{"formula": "Zr3TiFeF17", "sg": "P21", "xc": "ML-r2SCAN+U and HSE06", "static dielectric constant": 7.1}
{"formula": "V16Ga2NiSnO24", "sg": "R-3", "xc": "ML-r2SCAN+U, with HSE06's ε∞", "static dielectric constant": 17.2}
{"formula": "dimercury(I) monofluorophosphate", "sg": "Ibam", "xc": "ML-DFT (r2SCAN)", "static dielectric constant": 9.2}
{"formula": "SrMgAs3O2N5", "sg": "P21/c", "xc": "ML-DFT (r2SCAN)", "static dielectric constant": 10.3}